Surrogate-model predictions

- tetragonal SrTiO3, nearest-neighbor pair of phosphorus at a titanium site and a Be_Ti substitution: ML-predicted HSE06 binding energy (positive if they attract) (Fermi level at mid-gap) 0.23 eV
- w-AlN, vacant nitrogen site next to a nitrogen vacancy: ML-HSE06 reaction energy gain for v_N(+1) + v_N(+2) → v_N–v_N(+3) -0.72 eV
- θ-Al2O3, Te replacing an O atom beside Sc replacing an Al atom: estimated HSE06 fixed-charge binding energy for Sc_Al(0) + Te_O(+1) → Sc_Al–Te_O(+1) 0.41 eV
- monoclinic HfO2 (space group P21/c), interstitial H next to interstitial Cu: ML-predicted HSE06 binding energy of the neutral pair 3.17 eV
- diamond, extra Ni atom between lattice sites adjacent to one As atom in place of a host C atom: ML-estimated HSE06 binding energy with pair and constituents neutral 2.64 eV
- zinc-blende SiC, As on C's site next to O on C's site: ML-predicted HSE06 binding energy for As_C(+1) + O_C(0) → As_C–O_C(+1) 0.95 eV
- bixbyite Sc2O3, Ca_Sc substitutional defect in the first coordination shell of Al occupying one Sc site: surrogate HSE06 binding energy (positive if they attract) (between neutral defects) 0.56 eV
- silicon, 1NN complex of N at an interstitial site with one Li atom in an interstitial position: estimated HSE06 binding energy of the neutral pair 1.66 eV
- zinc-blende SiGe, substitutional As on the Si sublattice next to substitutional Na on the Si sublattice, an ordered alloy: ML-predicted HSE06 stabilization energy of the pair in As_Si(+1) + Na_Si(0) → As_Si–Na_Si(+1) 0.23 eV
- cubic In2O3, C_O-Ni_i complex: ML-predicted HSE06 complex binding energy for total charge +7 -2.69 eV
- monoclinic ZrO2 (space group P21/c), Fe_i interstitial beside C at an O site: ML-predicted HSE06 binding energy for E_F pinned at the host's own trapped hole's level -2.85 eV
- bulk 2H-MoS2, C on S's site next to Te on S's site: surrogate HSE06 binding energy (positive if they attract) (between neutral defects) 0.37 eV